Machine-learning estimates for materials that may not exist.

ZnCoSnO4 [Imma, orthorhombic] by ML-r²SCAN+U -> second-order elastic constant C44 84 GPa
Mg3RuAu2In3 [P3m1] by ML-r²SCAN -> second-order elastic constant C44 31 GPa